Please note that all values here are machine-learned estimates of the indicated method's results, not actual calculations or measurements. Some random noise has been added.

The ML-predicted r2SCAN meta-GGA result for the energy of segregation (dopant at the optimal interface site minus dopant in the semiconductor) of Mo at an interstitial site placed at the WNi$_{4}$-on-Si(111) interface (remark: an idealized interface) is -2.4 eV.
For reference, the ML-predicted r2SCAN meta-GGA bulk-to-interface transfer energy (dopant energy at the best interface site minus that in the semiconductor) for As substituting for Si at an interface site in the ZrC (rock salt)/Si(111) stack (remark: an idealized interface) is -0.96 eV.
According to ML-predicted r2SCAN meta-GGA, the segregation energy (minimum dopant energy over interface sites minus its energy within the semiconductor) for the Ti interstitial sitting between the WB (relaxed from COD 9008954) film and the Si(001) surface (remark: an idealized interface) equals -2.4 eV.
With ML-predicted r2SCAN meta-GGA, the interface segregation energy (lowest-energy interface site minus semiconductor bulk site) for a single Zn atom replacing Si at an interface site in the NbB (relaxed from COD 1511254)/Si(001) stack (remark: an idealized interface) is -1.8 eV.
The segregation energy per atom (most stable interface position minus a position inside the semiconductor) for an interface between Pt (fcc) and Ge(111) containing the C interstitial (remark: an idealized interface), according to ML-predicted r2SCAN meta-GGA, is -1.6 eV.
[ML-predicted r2SCAN meta-GGA] The interfacial segregation energy (energy at the preferred interface site, taking the semiconductor interior as zero) for a single Ge atom replacing Si sitting between the IrSn film and the Si(001) surface (remark: an idealized interface) is -0.1 eV.
For reference, the ML-predicted r2SCAN meta-GGA segregation energy (negative when the best interface site is more stable than a site inside the semiconductor) for one Ru atom in an interstitial position in the interfacial region of Ni$_{3}$Ge/Si(110) (remark: an idealized interface) is -2.7 eV.
With exchange and correlation described by ML-predicted r2SCAN meta-GGA, the segregation energy (negative when the best interface site is more stable than a site inside the semiconductor) for one Au atom in an interstitial position placed at the Nb$_{5}$Si$_{3}$ (relaxed from COD 1528784)-on-SiGe(001) interface (remark: an idealized interface) is -3.01 eV.
With the ML-predicted r2SCAN meta-GGA functional, the segregation energy (negative when the best interface site is more stable than a site inside the semiconductor) for the Bi-on-Ge substitution at the interface of Ge(111) with an overlayer of Pd$_{2}$Ge (remark: an idealized interface) works out to -1.3 eV.
According to ML-predicted r2SCAN meta-GGA, the segregation energy (minimum dopant energy over interface sites minus its energy within the semiconductor) for the Sr$_{5}$Si$_{3}$ (relaxed from COD 8101453)/SiGe(001) interface with a single Sb atom replacing Si (remark: an idealized interface) equals -1.8 eV.
